Estimates, from a fitted model

# ML-estimated volume per atom [Å³]; ML-estimated thermal conductivity [W/mK]; ML-estimated incompressibility [GPa]
MoSb2H8S4N4 (space group C2/c): 14.9 1.4 15.2
La2S2Mo3H2O17: 13.3 2.0 59
TaCu3Al3Ir2O14: 10.1 3.2 190
FeAsRh (space group I41md): 13.8 4.9 158
K2ZnCoC6N6: 17.0 1.8 36.9
In2Sn (space group P-62c): 27 30 42.8
GaAs0.6Sb0.4: 25 12 67
Mn2AlIr: 13.7 9 160
LiPr(TeO4)2: 13.0 2.6 97
C5ClH6O3P: 11.2 1.6 11.6
SrZnGe2O6: 12.8 2.8 97
EuScTe3 (space group Cmcm): 31 1.1 42.1
FeH8N2O10F3: 9.9 1.3 19.3
MnTeMoF7: 17.2 1.2 20.9
YbFe4B9Pb6: 14.3 5.5 103
Pd2.832Ga0.1728Au0.0432Sn0.952: 15.9 25 152
Cu4RhSn2S7: 19.8 1.8 72
HgSeBr: 29 0.49 20.4
LiP3Se2O12: 12.9 2.1 37.1
Y3Ge5N9O: 13.0 6.0 155
MgAs2S4: 23 1.9 24.8
Ba2RbCu3O6: 16.8 2.6 65
SiTe: 27 3.9 31.6
K8CaV2P2O14: 16.0 1.2 51
YSr2O4: 16.0 2.0 104
GeONBr: 21 2.5 16.6
GdCd3 (space group Cmcm): 23 23 58
CuH3C5I4Sb: 22 1.7 13.0
CaW0.81Mo0.19O4 (space group I41/a): 13.0 3.1 81
RbIn3S5: 26 1.2 31.9
KInP2S6: 24 1.2 20.4
CaH2CS3Cl: 17.7 1.4 24.2